ML-r2SCAN gives MgScAlNi2 (F222) a smallest intraband plasma frequency of 2.92 eV.